Estimated by a model fitted to DFT

| Compound | Functional | Remark | Work of separation [J/m²] |
|---|---|---|---|
| HoHg(110) on an YVO₄(110) substrate | ML-r2SCAN+rVV10 | this method failed a lab check: work of separation | 1.6 |
| In(101) on Ta₂B(101) | ML-r2SCAN+rVV10 | this method has passed no lab check, and failed one on pairs that react | 2.8 |
| Fm-3m Cu(111) on Imma BaAg2(121) | ML-r2SCAN+rVV10 | - | 1.9 |
| CuZn(110) on Ti-terminated Ti₅Si₃(0001) | ML-r2SCAN+rVV10 | this method has passed no lab check, and failed one on pairs that react | 3.3 |
| PdHg(111) on a Ti₂N(110) substrate | ML-r2SCAN+rVV10 | - | 4.1 |
| Pd₄Se(100) on a ScPt₃(110) substrate | ML-r2SCAN+rVV10 | - | 3.6 |
| P63/mmc ScTe(10-11) on Fm-3m VN(100) | ML-r2SCAN+rVV10 | - | 1.5 |
| SrS(100) on an In₄Te₃(010) substrate | ML-r2SCAN+rVV10 | - | 0.3 |
| TmAu(110) on a PtAl(110) substrate | ML-r2SCAN+rVV10 | - | 3.2 |
| VB₂(101̄2) on a Ca₄Sb₂O(001) substrate | ML-r2SCAN+rVV10 | this method failed a lab check: work of separation | 1.5 |
| MoB₂(101̄4) on a HfTe₅(010) substrate | ML-r2SCAN+rVV10 | - | 0.9 |
| NdSb(100) on an YInO₃(101̄0) substrate | ML-r2SCAN+rVV10 | this method failed a lab check: work of separation | 1.5 |
| Zr₅Te₄(100) on a ZrW₂(110) substrate | ML-r2SCAN+rVV10 | - | 2.1 |
| Dy(0001) on a RbTbSe₂(112̄0) substrate | ML-r2SCAN+rVV10 | this method failed a lab check: work of separation | 1.2 |
| Fd-3m SrPd2(111) on P41212 SiO2(101) | ML-r2SCAN+rVV10 | this method failed a lab check: work of separation | 2.5 |
| Ni₃S₂(011̄2) on a CaSnF₆(011̄2) substrate | ML-r2SCAN+rVV10 | this method failed a lab check: work of separation | 0.5 |
| MnIr(112) on a BP(110) substrate | ML-r2SCAN+rVV10 | this method failed a lab check: work of separation | 2.9 |
| cubic La(100) on a Bi₂GeO₅(100) substrate | ML-r2SCAN+rVV10 | this method failed a lab check: work of separation | 3.5 |
| Ti(101̄0) on an AlTaO₄(010) substrate | ML-r2SCAN+rVV10 | this method failed a lab check: work of separation | 2.8 |
| YPt₂(100) on a Cu₃NbS₄(100) substrate | ML-r2SCAN+rVV10 | this method failed a lab check: work of separation | 2 |
| Zr₅Si₃(0001) on a hexagonal CdS(0001)A substrate | ML-r2SCAN+rVV10 | this method failed a lab check: work of separation | 2.4 |
| P-3m1 ZrTe2(0001) on P63/mmc Sc2O2S(0001) | ML-r2SCAN+rVV10 | this method failed a lab check: work of separation | 0.3 |
| TbMg(100) on a Bi₂Te₃(0001) substrate | ML-r2SCAN+rVV10 | this method failed a lab check: work of separation | 2.5 |
| Fm-3m Co2FeAl(100) on Fm-3m Rb2S(111) | ML-r2SCAN+rVV10 | this method failed a lab check: work of separation | 0.2 |
| Nb(100) on a TiSi₂(010) [Cmcm] substrate | ML-r2SCAN+rVV10 | - | 4.5 |
| CuZn(110) on V-ended V3Si(111) (A15 structure) | ML-r2SCAN+rVV10 | this method has passed no lab check, and failed one on pairs that react | 3.6 |
| HgPo(100) on a ScAuSn(100) substrate | ML-r2SCAN+rVV10 | this method failed a lab check: work of separation | 1.7 |
| Ti₃AlC₂(0001) on an AlAs(111)B substrate | ML-r2SCAN+rVV10 | this method failed a lab check: work of separation | 3.2 |
| Ir₃Si(101) on a Hf(101̄0) substrate | ML-r2SCAN+rVV10 | - | 5.6 |
| PtAl(100) on a Ti₂O(101̄0) substrate | ML-r2SCAN+rVV10 | - | 3.9 |
| TiAl₃(001) on a Pb₂OClF(010) substrate | ML-r2SCAN+rVV10 | this method failed a lab check: work of separation | 0.7 |
| β-Co(100) on a LiF(100) substrate | ML-r2SCAN+rVV10 | this method failed a lab check: work of separation | 0.2 |